Note: every value here is a machine-learned estimate of the named method's result; none was calculated or measured. Some random noise has been added.

Using ML-estimated r2SCAN+rVV10, we find that the work of adhesion (energy per area to part the interface into relaxed surfaces, leaving the impurity where the energy is lower) for an overlayer of Ag(001) on Ti-ended Ti5Si3(0001) with Al impurities at 6.3e14 cm⁻² at the buried interface (remark: this method has passed no lab check, and failed one on pairs that react) is 2.36 J/m2.
We consider Ni(111) on Hf-ended SrHfO3(101) with 8.3e14 F atoms per square centimetre between them (remark: not checked against measurements), for which the ML-estimated r2SCAN relaxed work of separation (cost per unit area of detaching the film, with the impurity on the more favourable face) is 0.79 J/m2.
Next is the Cr(110)-on-Y2O3(110) interface carrying a sheet density of 1.4e15 Al atoms per cm² (remark: this method failed a lab check: a work of adhesion's change between two substrates), where ML-estimated r2SCAN+rVV10 puts the relaxed work of separation (impurity left on the energetically preferred surface) at about 1.2 J/m2.
We report the ML-estimated r2SCAN relaxed work of separation (cost per unit area of detaching the film, with the impurity on the more favourable face) for an interface holding 3.9 S atoms per square nanometre between Cu(111) and rutile-structured TiO2(110) (remark: not checked against measurements) as 0.4 J/m2.
If ML-estimated r2SCAN+rVV10 is used for the Cr(110)/TaN-ended ε-TaN-structured TaN(11-21) junction incorporating F at 2.9 atoms per nm² (remark: this method has passed no lab check, and failed one on pairs that react), the resulting relaxed work of adhesion is 2.42 J/m2.
Q: What is the ML-estimated r2SCAN work of separation (relaxed, with the impurity staying on whichever surface gives the lower energy) for Pd(001) on PtCoO2(01-12) with N at an areal density of 4.3 nm^-2 trapped beneath the film (remark: not checked against measurements)? A: about 1.1 J/m2.
For reference, the ML-estimated r2SCAN+rVV10 work of separation after relaxation for the Cr(110)/baddeleyite-structured ZrO2(111) stack with an amount of H equivalent to 0.38 ML between the layers (remark: this method failed a lab check: a work of adhesion's change between two substrates) is 1.4 J/m2.
Note that the ML-estimated r2SCAN+rVV10 relaxed adhesion energy (work per area to split the interface, minimized over which surface keeps the impurity) for PtCoO2(01-12) covered first with 1/3 ML of H and then with Ni(001) (remark: this method has passed no lab check, and failed one on pairs that react) is 2.8 J/m2.
